Machine-learning estimates, not calculations

Formula, Theory, Remark, Work of separation [J m⁻²]
CaPdF6(11-20) with a Ta2Ni(110) overlayer, surrogate r2SCAN+rVV10, this method failed a lab check: work of separation, 5.5
YGe(010) with a RuAl(100) overlayer, surrogate r2SCAN+rVV10, -, 4